# Properties predicted by machine learning (not first-principles results)

Calculations on GeS(001) grown on MoSe2(0001) with ML-r2SCAN+rVV10 with HSE06 band edges yield a hole barrier from GeS into MoSe2 of 0.19 eV. With ML-r2SCAN+rVV10, we obtain for hexagonal NH4Cl (ammonium chloride) (space group P6_3mc) a me* of 0.46 mₑ.